Properties predicted by machine learning for real and hypothetical materials (not calculations).

Within ML-RPBE, a (100) slab of NaCl-type copper(II) oxide is found to have an adsorption energy of OH by RPBE of 1.17 eV.
Within ML-RPBE, the (310) surface of CdNiTi2O7 [Cmcm] is found to have an adsorption energy of H by RPBE of -2.26 eV.
Within ML-RPBE, a (001) slab of Cu12GeSi8Te3 [P4mm] is found to have an adsorption energy of HCOO by RPBE of -0.22 eV.
Within ML-r²SCAN, the (2-1-16) surface of Zr4Sb4N9O3 [R-3] is found to have an adsorption energy of F by r2SCAN of -0.98 eV.
Within an ML model of the study of adsorption in HSE06 (starting from r2SCAN's structures), a (01-15) slab of AlSc3Ag3S8 [R-3m] is found to have an adsorption energy of Cl by HSE06 of -0.36 eV.
A (010) slab of GaAsO3 [C2/c] was studied in an ML model of the study of adsorption in HSE06 (starting from r2SCAN's structures), where its adsorption energy of H by HSE06 equals 1.33 eV.
A (0001) slab of copper diselenide (CuSe2) [P-3m1] was studied in an ML model of the study of adsorption in HSE06 (starting from r2SCAN's structures), where its adsorption energy of H2O by HSE06 equals 0.01 eV.
Within ML-RPBE, a (10-1) slab of Cu12Cd2MnGe17O [Cm] is found to have an adsorption energy of H by RPBE of -0.11 eV.
Within ML-RPBE, a (01-2) slab of Ta2Zn2CuO8 [P-1] is found to have an adsorption energy of H by RPBE of -0.60 eV.
Within an ML model of the study of adsorption in HSE06 (starting from r2SCAN's structures), a (001) slab of Zn9Co2Ca [I41/amd] is found to have an adsorption energy of CO by HSE06 of -1.41 eV.
A (001) slab of Ru2Ca14S7O7 [P4/nmm] was studied in ML-r²SCAN, where its adsorption energy of F by r2SCAN equals -1.32 eV.
A (001) slab of MoFeCa2O6 [P-1] was studied in ML-RPBE, where its adsorption energy of N by RPBE equals 1.27 eV.
Within ML-RPBE, a (021) slab of Zr3SrN4 [Cmmm] is found to have an adsorption energy of C by RPBE of 3.18 eV.
A (010) slab of Pd2GeP [Pbca] was studied in an ML model of the study of adsorption in HSE06+D4 (starting from r2SCAN's structures), where its adsorption energy of OH by HSE06+D4 equals -0.47 eV.
Within ML-RPBE, a (001) slab of Be2LaN2 [I4/mcm] is found to have an adsorption energy of C by RPBE of 2.71 eV.
Within ML-RPBE, a (110) slab of Zn5Hf2Ge3As10 [Pmm2] is found to have an adsorption energy of H by RPBE of -0.13 eV.